Properties predicted by machine learning for possibly hypothetical materials (not simulated directly):

[ML-r2SCAN+rVV10] melt-quenched amorphous B0.75Ge0.16Se0.09 (remark: a learned potential made the glass): Young's modulus = 143 GPa
[ML-r2SCAN+rVV10] amorphous Ge50Nb29Si21 oxide (remark: a learned potential made the glass): Young's modulus = 51.2 GPa
[ML-r2SCAN+rVV10] amorphous Hf71Ge15La14 oxide (remark: a learned potential made the glass): Young's modulus = 123 GPa
[ML-r2SCAN+rVV10] melt-quenched amorphous boron-carbon-hydrogen (42 at.% B, 45 at.% C and 13 at.% H, 2.422 g/cm3) (remark: a learned potential made the glass): Young's modulus = 323 GPa
[ML-r2SCAN+rVV10] melt-quenched amorphous La0.72Hf0.22Sc0.06O1.61 (remark: a learned potential made the glass): Young's modulus = 91 GPa
[ML-r2SCAN+rVV10] melt-quenched amorphous Zr0.39Hf0.32Ta0.21La0.08O2.06 (remark: a learned potential made the glass): Young's modulus = 125 GPa
[ML-r2SCAN+rVV10] melt-quenched amorphous Te0.55Ga0.45 (remark: a learned potential made the glass): Young's modulus = 34.1 GPa
[ML-r²SCAN] melt-quenched amorphous B0.58Co0.35C0.07 (remark: a learned potential made the glass; the modulus is about 15% above a fully relaxed glass's): Young's modulus = 225 GPa